* AlCrF₆ [#2]: ML-r2SCAN+U modulus of rigidity (G) 54 GPa
* MgCoO [#131]: ML-PBEsol modulus of rigidity (G) 76 GPa